thallium neptunium fluoride TlNpF6 [#2]
functional: ML-r²SCAN+U
m_h*: 5.8 m_e

amorphous Ti0.77W0.14Al0.09O2.095
functional: ML-DFT-r2SCAN
remark: a learned potential made the glass
total dielectric constant (electronic + ionic): 24.1

a-Nb2O5 gate dielectric on Ga2AsP
functional: ML-r²SCAN with hybrid band edges
remark: a learned potential made the glass; this method failed a lab check
conduction band lineup (insulator measured from the semiconductor): 0.10 eV

amorphous Al17Si54Te29
functional: ML-r²SCAN+rVV10
remark: a learned potential made the glass
mass per unit volume: 3.80 g/cm3

Ba2H3I [#164]
functional: ML-r²SCAN+rVV10
effective mass of electrons: 0.58 m_e

NbTaScO2N3 [#36], (2 2 1)-oriented surface
functional: ML-DFT-r2SCAN
valence band maximum below the vacuum level: 5.67 eV

CoNb3B2C4 [#115], B and Nb on each other's sites, charge: 0
functional: ML-DFT-r2SCAN
ΔE for site exchange of a nearby atom pair: 6.58 eV

cubic TiIr3(100)/zinc-blende AlSb(110), lattice match 3
functional: ML-r²SCAN+rVV10 with HSE06 band edges
remark: this method failed a lab check
n-type barrier height: 0.94 eV

Sn3SmLiK12S14 [#6]
functional: ML-r²SCAN+rVV10
m_h*: 5.3 m_e

CoZn4 intermetallic [#87], (3 1 0)-oriented surface
functional: ML-r²SCAN+rVV10
surface energy γ: 1.36 J/m2

Fe5Si3 [P63/mcm], neutral Fe vacancy, Fe-rich
functional: ML-DFT-r2SCAN
energy of formation: 1.00 eV

crystalline Zr3MoC4–a-HfSiO4 interface, interfacial oxygen 7 nm⁻²
functional: ML-DFT-r2SCAN
remark: a learned potential made the glass; this method failed a lab check
effective gate work function φ_m,eff: 4.18 eV

amorphous Hf56Si24Ta11Y9 oxide
functional: ML-r²SCAN+rVV10
remark: a learned potential made the glass
mass per unit volume: 7.16 g/cm3

TaAgB2O6 [#31]
functional: ML-DFT-r2SCAN
effective mass of electrons: 0.92 m_e

RbGdTe2O8 [C2/c]
functional: ML-DFT-r2SCAN
static ε_r: 11.1

RbLiZrTe3 [P21/m], temperature: 300
functional: ML-r²SCAN+rVV10
mean κ_lat at 300 K with no phonon–isotope scattering (r2SCAN phonon BTE): 1.05 W/mK